ML-r2SCAN predicts that a neutral missing Si atom in dibarium silicide (space group #62) (in the silicon-rich limit) has a ΔE_f of 1.7 eV. ML-r2SCAN predicts that glassy Si20.5Al9.4Ti3.2La2.9O60.1N3.8 (remark: a learned potential made the glass) has an estimated band gap E_g including band-tail states of 2.8 eV. ML-r2SCAN+rVV10 predicts that the orthorhombic GeF2 (100)/rosiaite-type PbSb2O6 (10-12) interface (remark: this method failed a lab check) has a work of separation of 0.8 J/m^2. ML-r2SCAN+rVV10 with HSE06 band edges gives the Fe (110)/CaSnO3 (001) (orthorhombic perovskite type) interface a φ_Bn of 0.3 eV. ML-r2SCAN+rVV10 gives strontium arsenide (space group #167) a hole effective mass m_h* of 1.6 mₑ. ML-r2SCAN predicts that gadolinium hafnate (space group #227) (remark: without LO-TO splitting) has a highest Γ-point phonon frequency of 786 1/cm. ML-r2SCAN+rVV10 with HSE06 band edges predicts that a film of tetragonal Ni3P (110) on tetragonal WO3 (001) (remark: this method failed a lab check) has a φ_Bn of -0.6 eV. ML-r2SCAN predicts that Gd2Mg2O5(1 0 0) surface (space group #58) has an IP of 5.3 eV. an ML model of a learned potential gives amorphous Si52Y42Ta6 oxide a ρ of 3.9 g/cm³. ML-r2SCAN gives Sr2RhIrGa4 (space group #38) a bulk modulus K of 63 GPa. ML-r2SCAN with HSE06 band edges predicts that a H interstitial defect in changchengite (BiIrS) (remark: further charges may be stable) has a transition level ε(+/0) measured from the VBM of 1.3 eV. ML-r2SCAN+rVV10 gives amorphous Ba45Si40Zr15 oxide (remark: a learned potential made the glass) a formation energy E_f of -3.3 eV per atom. ML-HSE06 gives KLiS (space group Pnma) an estimated energy gap of 4.2 eV. ML-r2SCAN+U gives ThV3CrAsO12 (space group #2) a G of 54 GPa. ML-r2SCAN gives (Ga,Sr)O_x-inserted amorphous SiO2/HfO2 (inserted cations: 50% Ga, 50% Sr) (remark: a learned potential made the glass; this method failed a lab check; the HfO2 is largely crystalline) a threshold voltage shift of -0.62 V. ML-r2SCAN predicts that amorphous SiO2/HfO2 with an oxide layer of B, at 10.9×10¹⁴ cations/cm² (remark: a learned potential made the glass; this method failed a lab check; the HfO2 is largely crystalline) has a threshold voltage shift of -0.14 V. ML-r2SCAN predicts that Na3LiMo6Se8(0 1 0) surface (space group #2) has an IP of 3.6 eV. ML-r2SCAN+rVV10 with HSE06 band edges predicts that Ru on Mg's site in AgMg2AlTe4 (space group I-42m) (remark: further charges may be stable) has a transition level ε(0/-) measured from the VBM of 1.7 eV. ML-r2SCAN+rVV10 predicts that the Ni (001)/MoC (10−11) (tungsten carbide type) interface (remark: this method failed a lab check) has a work of separation of 4.3 J/m^2. ML-r2SCAN+U and HSE06 predicts that AgCoAs2O7 (space group #5) has a total (electronic + ionic) dielectric constant of 12. ML-GW (G0W0 from r2SCAN) gives Rb2NpZrO6 (space group Fm-3m) an estimated energy gap of 3.4 eV. ML-HSE06 gives Ge10H12O4 (space group #2) an estimated energy gap of 2.5 eV. ML-r2SCAN gives the Zr–Mn antisite pair in Zr3MnN4 (space group #221) (charge: 0) a formation energy of a pair of neighbouring anti-site defects of 0.0 eV. an ML model of the study of a defect (r2SCAN, against HSE06's band edges) predicts that a Mg substitutional on Ga in famatinite-type Ga3InN4 (remark: further charges may be stable) has a defect formation energy at mid-gap under the most favorable growth conditions of 1.0 eV.